Nb2VN3 (P-62m), neutral V vacancy, V-rich
functional: ML-r2SCAN
formation enthalpy: 3.1 eV

AgSbTe2 (R-3m), neutral Ag vacancy, Ag-rich
functional: ML-r²SCAN+rVV10
formation enthalpy: -0.1 eV

K2ThMo3O12 (C2/c), neutral O vacancy, O-rich
functional: ML-r2SCAN
formation enthalpy: 4.6 eV

K2Mo2O7 (P-1, #2), neutral Va_O center, O-rich
functional: ML-r2SCAN
formation enthalpy: 4.1 eV

Mg4GaSbO8 (Cmmm, #65), neutral Va_O center, O-rich
functional: ML-r2SCAN
formation enthalpy: 4.2 eV

ScNbO4 (C2/c), neutral Sc vacancy, Sc-rich
functional: ML-r2SCAN
formation enthalpy: 14.4 eV

Ti2W2AlC3 (P6_3/mmc, #194), neutral Va_C center, C-rich
functional: ML-r2SCAN
formation enthalpy: 0.4 eV

MnGaCo4Rh2 (I4/mmm, #139), neutral Va_Co center, Co-rich
functional: ML-r2SCAN
formation enthalpy: 1.2 eV